Estimates for ideal, clean interfaces

Compound; Theory; Work of separation [J/m²]
tetragonal TiGa3(101)/tetragonal W5Si3(110); ML-estimated r2SCAN+rVV10; 3.81
Pnma Nb2C(011) on P-6m2 TaN(10-10); ML-estimated r2SCAN+rVV10; 2.24